Machine-learning estimates, not calculations

Crystal  Functional  Remark  Result
Sc(0001) deposited on molybdenum disilicide-type MoSi$_{2}$(110)  estimated r2SCAN+rVV10  this method has passed no lab check, and failed one on pairs that react  work of interfacial separation per unit area 3.49 J/m2
Im-3m W(111) on P21/m PbTi3O7(001)  estimated r2SCAN+rVV10  this method failed a lab check: work of separation  interface separation energy 2.49 J/m2